Properties predicted by machine learning for possibly hypothetical materials (not simulated directly):

Within ML-r2SCAN+rVV10, Hf7Te12 [C2/m] is found to have a heat of formation of -0.93 eV atom⁻¹.
a Sb/a-Al2O3 stack was studied in ML-r2SCAN (remark: a learned potential made the glass), where its unrelaxed work of separation equals 0.23 J/m^2.
HfIr3 on CdSe(0001) was studied in ML-r2SCAN, where its interfacial energy equals 0.79 J/m^2.
Within ML-r2SCAN, a (-111)-oriented surface of Y4Na3Te2PSe8 [P-1] is found to have an ionisation energy of 5.08 eV.
Within ML-r2SCAN+rVV10, Fe (110) deposited on PdCoO2 (01−12) (delafossite type) (remark: this method failed a lab check) is found to have a work of interfacial separation per unit area of 3.14 J/m^2.
amorphous Co0.5Fe0.39Nb0.11 alloy was studied in ML-r2SCAN (remark: a learned potential made the glass), where its material density equals 8.41 g/cm^3.
Within ML-r2SCAN, VNa2PN4 [F-43m] is found to have a predicted band gap of 1.61 eV.
Within ML-r2SCAN with HSE06 band edges, interstitial zinc in Sn16Zn7MgO40 [Fmm2] (at the defect's most favorable μ limit) (remark: further charges may be stable) is found to have an E_form (EF at midgap) of -1.34 eV.
Within ML-r2SCAN+rVV10, a-Ga0.29Ta0.13Se0.58 (remark: a learned potential made the glass) is found to have a formation energy per atom (E_form) of -0.68 eV atom⁻¹.
Bi2SnPd8 [Immm] was studied in ML-r2SCAN, where its ωp equals 4.38 eV.
Within ML-r2SCAN+rVV10, Mo5WMg2S8 [P1] is found to have an electron effective mass m* of 1.55 m_0.
Within ML-r2SCAN+rVV10, O16H14Cl2N2 [P21/c] is found to have an effective mass (holes) of 28.4 m_0.